Surrogate-model predictions

formula	space group	system	method	remark	transition level above valence band (0/-2) [eV]
monoclinic HfO2	P21/c	nearest-neighbour configuration of Nb substituting for Hf and Li occupying one Hf site	surrogate HSE06	shallow levels aren't counted	1.48